# Output of a DFT surrogate for materials that may not exist (not first-principles results)

Crystal, Space group, Theory, Bulk modulus −V(∂P/∂V) [GPa]
Sm6Ni2Ga, Immm, ML-DFT-r2SCAN, 52
KCdIrCl6, P-1, ML-r2SCAN+rVV10, 19
BiGe, Cmc21, ML-DFT-r2SCAN, 32
YRhGa, Pnma, ML-DFT-r2SCAN, 114
Ge2MnPd2O8, C2/m, ML-DFT-r2SCAN, 142
Ca2InAu2, Immm, ML-DFT-r2SCAN, 56
HfTh3N, Pmn21, ML-DFT-r2SCAN, 85
Fe2Ni2Rh, C2/m, ML-DFT-r2SCAN, 200
PdRh6Al5, Cmmm, ML-DFT-r2SCAN, 214
HfGeP, P4/nmm, ML-DFT-r2SCAN, 129
SnRuSi3, I4mm, ML-DFT-r2SCAN, 127
Sr2Au4GaGe3, P-4m2, ML-DFT-r2SCAN, 82
Tl3VF6, P31c, ML-r2SCAN+U, 30
CuMg13, C2/m, ML-DFT-r2SCAN, 43
Sr2Zr2GeSi, P4mm, ML-DFT-r2SCAN, 51
SrHgPb, P63mc, ML-DFT-r2SCAN, 35
Ti7ReMoIr4, I41/amd, ML-DFT-r2SCAN, 230
Ca8InGa2, C2/m, ML-DFT-r2SCAN, 26
Ba4MnSn3, Pmm2, ML-DFT-r2SCAN, 26
Cd2MgRuO6, P42/mnm, ML-DFT-r2SCAN, 145
Cu2Te2Se, C2/m, ML-r2SCAN+rVV10, 49
Ca3Mg3Cu2B2Pd5, Pm, ML-DFT-r2SCAN, 80
I7SnAs2, I4/mmm, ML-DFT-r2SCAN, 17
ZnNi3P4Ir2W, P4/mmm, ML-DFT-r2SCAN, 215